Pt deposited on diamond(110) by ML-r2SCAN with HSE06 band edges (remark: this method failed a lab check) => n-type barrier height 4.1 eV
Zn(0001) on LiF(001) (rock salt structure) by ML-r2SCAN+rVV10 (remark: this method failed a lab check) => interfacial work of separation 0.3 J/m^2
Pd₃B deposited on CdTe(001) by ML-r2SCAN => interfacial energy σ 0.6 J/m^2
NaSb₃Te₂ (0001) surface (No. 164) by an ML model of the study of adsorption in HSE06+D4 (starting from r2SCAN's structures) => ΔE_ads(CO) at the HSE06-D4 level -0.3 eV
DyLiSe2 (I41md), (100) surface, from the bulk band edges by ML-r2SCAN (remark: 4f levels left out) => ionisation energy 5.3 eV
PrOI(001) (P4/nmm)/Cu₂HgSiSe₄(110) (Pmn2₁) stack by ML-r2SCAN+rVV10 (remark: this method failed a lab check) => interfacial work of separation 0.2 J/m^2
Sr₄Rh₂TiO₉ (No. 150) by ML-r2SCAN => formation energy from the elements -2.6 eV per atom
monolayer GaSe on TiN(100) by ML-r2SCAN+rVV10 => unrelaxed work of separation W_sep 0.6 J/m^2